These calculated values have been blurred a little, so none is exact

approximate hybrid DFT (HSE06) run on 4H-CSi [P6_3mc, no. 186], defect pair of Si-site vanadium and C-site Cl finished: (0/1-) acceptor level below the conduction band = -0.17 eV
approximate HSE06 run on monoclinic ZrO2, vacancy on the Zr site beside Ge replacing a Zr atom (remark: the host may rearrange around Ge_Zr–v_Zr(0); the host may rearrange around Ge_Zr–v_Zr(-2)) finished: CBM-referenced depth of ε(0/-2) = 3.34 eV
approximate HSE06 run on α-quartz SiO2, Mg-on-Si substitution and an interstitial Na atom side by side (remark: the host may rearrange around Mg_Si–Na_i(-3); Mg_Si–Na_i(-3) may not be converged; at or just beyond a band edge in HSE06) finished: ε(-1/-3) measured down from the conduction band edge = -0.04 eV
approximate HSE06 run on wurtzite AlN, N interstitial beside an Y_Al substitution finished: transition level below conduction band (+1/0) = 4.23 eV